Machine-learning estimates, not calculations

Compound	Functional	Remark	Work of separation W_sep [J/m^2]
Cd(0001) coating on AlN(11−20)	ML-estimated r2SCAN+rVV10	this method failed its lab check	0.85
MgGeO3(110) covered by NiO(100)	ML-estimated r2SCAN+rVV10	-	1.01